TiWO5 (P21) | ML-r²SCAN | electron effective mass m*: 1.14 m_0
NaLi3Hg2O4 (C222, orthorhombic) | ML-r²SCAN | electron effective mass m*: 0.82 m_0
HfCuNiF9 (P31m) | ML-r2SCAN+U | electron effective mass m*: 10.1 m_0
Sr3Cu3(AsO4)4 (P2_1/c, monoclinic) | ML-r²SCAN | electron effective mass m*: 17.7 m_0
BaHo2CoO5 (Pnma, orthorhombic) | ML-r2SCAN+U | electron effective mass m*: 5.7 m_0
Ag3MnY3S8 (P-1, triclinic) | ML-r²SCAN | electron effective mass m*: 1.57 m_0
Rb2KNpO5 (Immm, orthorhombic) | ML-r²SCAN | electron effective mass m*: 20.7 m_0
Ba2La2MgGe3O12 (C2/c, monoclinic) | ML-r²SCAN | electron effective mass m*: 0.49 m_0
Mg4SiGeSe4S4 (P2_1/c, monoclinic) | ML-r2SCAN+rVV10 | electron effective mass m*: 0.62 m_0
BiI3 (C2/m, monoclinic) | ML-r2SCAN+U+rVV10 | electron effective mass m*: 0.60 m_0
SrLiOCl (R-3m) | ML-r2SCAN+rVV10 | electron effective mass m*: 0.54 m_0
GdInF6 (Fm-3m, cubic) | ML-r²SCAN | electron effective mass m*: 0.65 m_0
PbFe(AsO4)2 (C2/m, monoclinic) | ML-r2SCAN+U | electron effective mass m*: 4.4 m_0
CsKGeS2 (P-1, triclinic) | ML-r2SCAN+rVV10 | electron effective mass m*: 1.21 m_0
YBr3 (P6_3/m, hexagonal) | ML-r2SCAN+rVV10 | electron effective mass m*: 1.83 m_0
TlLa(NO3)2 (C2/c, monoclinic) | ML-r²SCAN | electron effective mass m*: 4.5 m_0
Al4Cr2O9 (P-3c1, trigonal) | ML-r2SCAN+U+rVV10 | electron effective mass m*: 9.7 m_0
M-fergusonite SmTaO4 | ML-r²SCAN | electron effective mass m*: 1.39 m_0
Ca5MnSb2O11 (P2/m) | ML-r2SCAN+U | electron effective mass m*: 0.48 m_0
FeSn(SiO3)2 (P-1, triclinic) | ML-r2SCAN+U | electron effective mass m*: 1.33 m_0
BaZn2V2O8 (P-3, trigonal) | ML-r²SCAN | electron effective mass m*: 8.0 m_0
CuV13Mo14O77 (R3) | ML-r²SCAN | electron effective mass m*: 7.6 m_0
C6H16Au6PtS2 (P-1, triclinic) | ML-r2SCAN+rVV10 | electron effective mass m*: 0.59 m_0
NaCuTe (P4/nmm) | ML-r²SCAN | electron effective mass m*: 0.159 m_0
Ge4MoSO14 (Pc, monoclinic) | ML-r²SCAN | electron effective mass m*: 5.1 m_0
C9H10N2S2 (P-1, triclinic) | ML-r2SCAN+rVV10 | electron effective mass m*: 4.0 m_0
BaTa2O6 (P-31m, trigonal) | ML-r2SCAN+rVV10 | electron effective mass m*: 2.77 m_0
TaRhO4 (I4_1md, tetragonal) | ML-r²SCAN | electron effective mass m*: 1.89 m_0
Cs3NbTe3Se (R-3, rhombohedral) | ML-r2SCAN+rVV10 | electron effective mass m*: 1.91 m_0
RbBiBr4 (C2/c, monoclinic) | ML-r2SCAN+rVV10 | electron effective mass m*: 1.94 m_0
Sb28H32ClAgN8S4 (I-4, tetragonal) | ML-r2SCAN+rVV10 | electron effective mass m*: 0.62 m_0
KSb3O8 (I-4m2, tetragonal) | ML-r²SCAN | electron effective mass m*: 0.37 m_0